# Values estimated by a neural network for materials that may not exist (not simulated directly)

With ML-r2SCAN meta-GGA, we obtain for a solid solution of titanium in molybdenum at a temperature of 600 K a free energy of grain boundary segregation of -0.1 eV.
With ML-r2SCAN+rVV10, we obtain for glassy Al0.51Zr0.41Hf0.06Y0.02O1.136N0.399 (remark: a learned potential made the glass) a Young's modulus of 154 GPa.
Calculations on one aluminum and one niobium atom with their lattice sites swapped in NbAl2 [Fd-3m] (charge: 0) with ML-r2SCAN meta-GGA yield an energy required to interchange two atoms on nearby lattice sites of 2.2 eV.
With ML-r2SCAN meta-GGA, we obtain for glassy 45.8Ta2O5·47.3SiO2·6.9Sc2O3 (remark: a learned potential made the glass) an estimated band gap including tail states of 3.8 eV.